# Estimates from a network trained on simulations for materials that may not exist (not first-principles results)

With ML-r²SCAN+rVV10, we obtain for AgP3Se6 (C2) (remark: without LO-TO splitting) a highest phonon wavenumber at q = 0 (without LO–TO splitting) of 482 cm-1. With ML-DFT (r2SCAN), we obtain for tetragonal La2Pt3ZnAs4 (P-4m2, tetragonal) a plasma frequency of 3.42 eV. Calculations on triclinic ZnIn4O7 (P-1, triclinic) with ML-hybrid DFT (HSE06) yield an electronic part of the relative permittivity (εel) of 4.10. With ML-r²SCAN+rVV10, we obtain for monoclinic Zn14Cd9HgTe22Se2 (P21, monoclinic) a CBM effective mass of 0.118 m_e.